Estimates for ideal, clean interfaces

1. P4/nmm CuMnAs(100) on top of Pm-3m PdCu3(100): estimated r²SCAN+rVV10 separation work 2.79 J m-2
2. Fd-3m YRh2(110) on top of Immm LiC(011): estimated r²SCAN+rVV10 (remark: this method failed a lab check: work of separation) separation work 2.07 J m-2
3. Fm-3m NiSi2(110) on top of Fm-3m BaF2(111): estimated r²SCAN+rVV10 (remark: this method failed a lab check: work of separation) separation work 0.39 J m-2
4. P-3m1 Sb2Te(0001) on Pmmn TaNi3(001): estimated r²SCAN+rVV10 separation work 2.38 J m-2
5. I4/mcm Cr5B3(101) on top of P4/nmm LaOF(100): estimated r²SCAN+rVV10 (remark: this method failed a lab check: work of separation) separation work 1.55 J m-2
6. Fd-3m TiW(111) [bcc (111)] on top of Pnma Sb2Se3(100): estimated r²SCAN+rVV10 (remark: this method failed a lab check: work of separation) separation work 3.11 J m-2
7. P63/mmc Re(10-10) on top of P4/mbm YB4(100): estimated r²SCAN+rVV10 separation work 3.14 J m-2
8. R-3m BaTiF6(01-12) on Fm-3m TbN(100): estimated r²SCAN+rVV10 separation work 0.88 J m-2
9. Fd-3m YNi2(111) on top of Fm-3m CaSe(100): estimated r²SCAN+rVV10 (remark: this method failed a lab check: work of separation) separation work 1.25 J m-2
10. P-62m TaN(10-10) on top of Pnma BaCu2Se2(001): estimated r²SCAN+rVV10 (remark: this method failed a lab check: work of separation) separation work 2.59 J m-2
11. V(110) on Si-ended CoSi(111) (FeSi structure): estimated r²SCAN+rVV10 (remark: this method has passed no lab check, and failed one on pairs that react) ideal work of separation (W_sep) 4.88 J m-2
12. Fm-3m Co2FeSi(100) on top of Pm-3m AuZn(100): estimated r²SCAN+rVV10 separation work 3.44 J m-2
13. Pm-3m ScPt3(111) on top of P6/mmm YCo5(10-10): estimated r²SCAN+rVV10 separation work 3.62 J m-2
14. Pnma NiSi(111) on top of I4/mmm TiGa3(101): estimated r²SCAN+rVV10 separation work 3.09 J m-2
15. NiAl(110) on a V2C(110) substrate: estimated r²SCAN+rVV10 (remark: this method has passed no lab check, and failed one on pairs that react) ideal work of separation (W_sep) 3.59 J m-2
16. Ce(001) on a Mo2C(101) substrate: estimated r²SCAN+rVV10 (remark: this method has passed no lab check, and failed one on pairs that react) ideal work of separation (W_sep) 3.97 J m-2
17. Pa-3 CuS2(110) on top of Pm-3m MgAu(110): estimated r²SCAN+rVV10 separation work 1.44 J m-2
18. P63/mmc Co(0001) on top of P-6m2 WC(10-11): estimated r²SCAN+rVV10 separation work 4.57 J m-2
19. P-6m2 WN(10-12) on top of Fd-3m ZnFe2O4(100): estimated r²SCAN+rVV10 (remark: this method failed a lab check: work of separation) separation work 3.54 J m-2
20. Pm-3m TbHg(111) on top of P-3m1 Pr2O2Se(0001): estimated r²SCAN+rVV10 (remark: this method failed a lab check: work of separation) separation work 1.61 J m-2
21. P63/mmc BN(0001) on top of Fd-3m Ag2MoO4(110): estimated r²SCAN+rVV10 separation work 0.4 J m-2
22. Pnma PtGe(011) on top of Pbca ZnAs(001): estimated r²SCAN+rVV10 (remark: this method failed a lab check: work of separation) separation work 1.33 J m-2
23. P42/mnm TiO2(100) on top of Fm-3m PbSe(100): estimated r²SCAN+rVV10 separation work 0.3 J m-2
24. P63/mmc LiO(10-10) on top of Fd-3m ZnGa2O4(111): estimated r²SCAN+rVV10 separation work 1.64 J m-2